Rough figures, taken from calculations and perturbed at random

According to approximate HSE, Nb on Hf's site next to interstitial N in monoclinic HfO2 (space group P21/c) (remark: Nb_Hf–N_i can rearrange into a lower defect; N_i(-3) can rearrange into a lower defect; the host may rearrange around N_i(-3); N_i can rearrange into a lower defect) has a binding energy ((Nb_Hf-N_i)[4-] from Nb_Hf[1-] + N_i[3-], energy released on pairing) of -0.09 eV. According to approximate HSE, Ge on Al's site next to interstitial H in alpha-Al2O3 (space group R-3c) has a binding energy ((Ge_Al-H_i)[2+] from Ge_Al[1+] + H_i[1+], energy released on pairing) of -0.65 eV. At the approximate HSE level, V_C-Al_Si in 4H-carborundum shows a binding energy (Fermi energy at mid-gap, energy released on pairing) of 1.62 eV. According to approximate HSE, F_N-Be_Ga in wurtzite gallium(III) nitride has a binding energy ((Be_Ga-F_N)[1-] from Be_Ga[1-] + F_N[0], energy released on pairing) of 1.42 eV. At the approximate HSE level, Ta_Hf-N_O in hafnium zirconate (HfZrO4) (space group Pc, #7) (ordered alloy phase) shows a binding energy ((N_O-Ta_Hf)[1-] from N_O[1-] + Ta_Hf[0], energy released on pairing) of 0.24 eV. At the approximate HSE level, Zn_In-Hf_In in bixbyite indium sesquioxide (space group Ia-3, #206) shows a binding energy ((Hf_In-Zn_In)[1+] from Hf_In[1+] + Zn_In[0], energy released on pairing) of 0.03 eV. At the approximate HSE level, B_N-Al_B in h-boron nitride shows a binding energy (neutral defects, energy released on pairing) of 1.15 eV. At the approximate HSE level, Ca on Ga's site next to Fe on Ga's site in β-Ga2O3 (space group C2/m) shows a binding energy (Fermi energy at the conduction band edge, energy released on pairing) of -0.12 eV. At the approximate HSE level, V_Si-Pt_Si in c-elemental silicon shows a binding energy (neutral defects, energy released on pairing) of 2.4 eV.